| Compound | Theory | Valence band step from the substrate to the film [eV] |
|---|---|---|
| CdSe(101̄0) (P6₃mc)/CaSO₄(001) (Cmcm) heterojunction | ML-r2SCAN+rVV10 with HSE06 band edges | 2.6 |
| F-43m NbRuSb(110) on P21/m HfSe3(001) | ML-r2SCAN+rVV10 with HSE06 band edges | 0.2 |